Estimates, from a fitted model

Columns: ML-estimated static dielectric constant; ML-estimated band gap [eV]; ML-estimated modulus of compression [GPa]; ML-estimated highest phonon frequency [cm⁻¹]; ML-estimated thermal conductivity [W/(m K)]
BeCdSiSnN4 is 11 2.97 178 900 8
Zn₂Ge (space group Fm3̄m) is 22 0.71 72 180 26
KSc(SO₃)₂ is 7.6 5.55 32.2 1100 2.3
NbO3 is 31 3.06 108 940 4.0
Sr₃CaNb₂H₆O₁₂ is 14 4.12 72 2300 1.3
Zn(SbS₂)₂ is 29 1.79 25.3 360 1.2
Ba₂LuTaMnO₇ is 25 2.86 137 780 1.6
SrTa₃Ag₃Br₂O₁₅ is 26 3.15 72 890 0.78